Estimates for ideal, clean interfaces

{"compound": "Ti2C(111) (Fd-3m) on a GaN(10-10) (P63mc) substrate", "method": "estimated r2SCAN+rVV10", "remark": "this method failed a lab check: work of separation", "interfacial work of separation [J/m^2]": 4.1}
{"compound": "NbP(103) (I41md) on a NaCl(100) (Fm-3m) substrate", "method": "estimated r2SCAN+rVV10", "remark": "this method failed a lab check: work of separation", "interfacial work of separation [J/m^2]": 0.3}